The numbers that follow are not calculations or measurements: all are machine-learned estimates of what the specified method would give. Some random noise has been added.

Within estimated HSE06, the pairwise binding energy for Nb at an interstitial site immediately neighbouring a single W interstitial in SnO2 (remark: all defects neutral) comes to about 0.0 eV.
The estimated r2SCAN value of the bulk-to-interface segregation energy for an interface between CoSi and Si(111) containing a single Au interstitial (remark: an idealized interface) is -2.7 eV.
If estimated HSE06 is used for the complex formed when interstitial F joins a monovacancy with four Mg substituted in its first shell in Ge, the resulting incremental binding energy (separate cluster and interstitial minus the combined complex, all neutral) is 4.8 eV.
Note on a substitutional W atom next to interstitial Ag in Ge (remark: all defects neutral): defect-defect binding energy with estimated HSE06 is 1.3 eV.
